Surrogate-model predictions for materials that may not exist (not simulated directly).

Zr2In4Ga5Ge5Ir in P-4m2 by ML-r2SCAN -> shear modulus 35.5 GPa
Ca8GaAl2 in C2/m by ML-r2SCAN -> shear modulus 18.4 GPa
Si3Pd6Pt5Au4 in P4_2/mmc by ML-PBEsol -> shear modulus 50 GPa
CsK2CdCl5 in Immm by ML-r²SCAN+rVV10 -> shear modulus 10.3 GPa
Pu2Ti4Se9 in Pmmm by ML-r2SCAN -> shear modulus 38.3 GPa
Sc3Pb3Bi4 in I-43d by ML-r²SCAN+rVV10 -> shear modulus 16.0 GPa
CaZnS2 in Pmn21 by ML-r²SCAN+rVV10 -> shear modulus 26.2 GPa
Hf2ZrMn3F18 in P1 by ML-r2SCAN -> shear modulus 17.9 GPa
Y3Ir4Sb4 in Immm by ML-r2SCAN -> shear modulus 50 GPa
BaLaSn2Au4 in R-3m by ML-r2SCAN -> shear modulus 16.8 GPa
ScCsF4 in C2/c by ML-r2SCAN -> shear modulus 17.9 GPa
Y5Cr2C7 in P-6 by ML-r2SCAN -> shear modulus 71 GPa
Re12Ru3C4N in P4/mnc by ML-r2SCAN -> shear modulus 232 GPa
Hf2W3Mo2Zn in P4/mmm by ML-r2SCAN -> shear modulus 88 GPa
IrPd6Pt in Fm-3m by ML-r2SCAN -> shear modulus 69 GPa
InAl3S4 in P1 by ML-r²SCAN+rVV10 -> shear modulus 18.5 GPa
MgTiO3 in R-3 by ML-PBEsol -> shear modulus 88 GPa
Fe5O6 in Fm-3m by ML-r²SCAN+U -> shear modulus 65 GPa
C15H17CuTc2Si2S in P-1 by ML-r²SCAN+rVV10 -> shear modulus 7.2 GPa
Sc3AgCo3Ge2 in P-62m by ML-r2SCAN -> shear modulus 62 GPa
K3SnTe3 in P-1 by ML-r²SCAN+rVV10 -> shear modulus 7.8 GPa
ZnBeS2 in P-43m by ML-r2SCAN -> shear modulus 48.9 GPa
NaTl2Ba(AuO3)3 in R3 by ML-r2SCAN -> shear modulus 30.5 GPa
Li2RuSi3 in P63/mmc by ML-r2SCAN -> shear modulus 68 GPa